Estimated by a model fitted to DFT

We ran estimated HSE06 on the C monovacancy with Sn occupying one Si site as its nearest neighbour in 3C-SiC (remark: shallow levels aren't counted) and found that its +2/+1 charge-state transition energy above the VBM is 1.51 eV.